Rough figures, taken from calculations and perturbed at random.

This section concerns a CdPSe3/In2Se3-tet heterobilayer, whose conduction band step from the bottom layer to the top layer in approximate r2SCAN+rVV10 with HSE06 band edges is about -0.28 eV.
For the conduction band step from the bottom layer to the top layer of an YOI/MoSe2 heterobilayer, approximate r2SCAN+rVV10 with HSE06 band edges yields 1.63 eV.
The conduction band step from the bottom layer to the top layer obtained with approximate r2SCAN+rVV10 with HSE06 band edges for a MoTe2/PtSeTe heterobilayer is -0.2 eV.
Density functional theory with approximate r2SCAN+rVV10 with HSE06 band edges puts the conduction band step from the bottom layer to the top layer for a MoxW1−xS2 (x = 0.25)/MoSi2N4 heterobilayer at -0.52 eV.
Modelling a PtSSe/ZrSeS heterobilayer with approximate r2SCAN+rVV10 with HSE06 band edges, one finds that the conduction band step from the bottom layer to the top layer is about 0.75 eV.
What does approximate r2SCAN+rVV10 with HSE06 band edges give for the conduction band step from the bottom layer to the top layer of a PbI2/WSeTe heterobilayer? -0.8 eV.
Question: For a ZrSeS/GeSe heterobilayer (remark: unreliable, as it has next to no gap), what is the conduction band step from the bottom layer to the top layer in approximate r2SCAN+rVV10 with HSE06 band edges? Answer: -1.30 eV.
